In place of calculations or measurements, all entries below give a machine-learned model's estimate of what the named method would yield. Some random noise has been added.

As for a complex of the Sc interstitial and a single Ca atom replacing Hf at nearest-neighbour separation in HfZrO4 (remark: all defects neutral), the binding energy with ML-estimated HSE06 comes out at about 6.4 eV.
Modelling an interstitial Ni atom and Ru on the La sublattice in adjacent positions in the hexagonal La2O3 lattice with ML-estimated HSE06, one finds that the binding energy (neutral pair relative to its separate neutral parts, positive if bound) is about 2.1 eV.
As for zinc-blende CdTe with a single F interstitial sitting right next to a single In atom replacing Cd, the pair dissociation energy (energy needed to split the neutral pair into isolated neutral defects) with ML-estimated HSE06 comes out at 1.9 eV.
Checked the ML-estimated HSE06 pair binding energy (energy of the isolated neutral defects minus that of the neutral pair) for ZnSe (F-43m) containing one Cl atom in an interstitial position and the H interstitial as nearest neighbours and got 3.1 eV.
The binding energy obtained with ML-estimated HSE06 for a pair of adjacent defects in ZnS comprising a single vanadium interstitial and a single Au interstitial (remark: all defects neutral) is about 1.6 eV.
For crystalline InGaZnO4, with Ga and Zn ordered in rows with B at an interstitial site sitting right next to a single Sc atom replacing Zn (remark: all defects neutral), the ML-estimated HSE06 defect-defect binding energy is -0.63 eV.
In ML-estimated HSE06, the neutral-state binding energy associated with the first-neighbour pair formed by an interstitial O atom and the Br-on-O substitution in ZrSiO4 (I41/amd) is about 3.2 eV.
[ML-estimated HSE06] The pair dissociation energy (energy needed to split the neutral pair into isolated neutral defects) for the As_S substitutional defect and the V_Zn defect in adjacent positions in the ZnS (F-43m) lattice is 0.7 eV.
